Surrogate-model predictions

ML-estimated hybrid DFT (HSE06) gives the O_Mg–Sc_Mg pair in magnesium oxide a binding energy (positive if they attract) (O_Mg(+2) + Sc_Mg(+1) → O_Mg–Sc_Mg(+3)) of -0.36 eV.
estimated hybrid DFT (HSE06) predicts that Mo on In's site next to Si on In's site in bixbyite In2O3 (space group Ia-3) (remark: shallow levels aren't counted) has a transition level above valence band (+3/+2) of 2.28 eV.
surrogate hybrid DFT (HSE06) predicts that a F interstitial defect adjacent to a vanadium interstitial defect in silicon has a binding energy (positive if they attract) (between neutral defects) of 1.82 eV.
ML-estimated DFT (r2SCAN) predicts that Ru migration by the interstitial mechanism in Al2O3 (space group R-3c) (corundum, charge 0) has a migration barrier of 2.14 eV.